# Values estimated by a neural network for possibly hypothetical materials

When Tl in Ag at 500 K is calculated with ML-r²SCAN, the free energy of solute segregation to grain boundaries is -0.26 eV.
When H dissolved in Ni at 400 K is calculated with ML-r²SCAN, the free energy of solute segregation to grain boundaries is -0.32 eV.
We ran ML-r²SCAN on La dissolved in Mo at 850 K and found that its free energy of solute segregation to grain boundaries is -2.13 eV.
When Au dissolved in Cu at 850 K is calculated with ML-r²SCAN, the free energy of solute segregation to grain boundaries is -0.32 eV.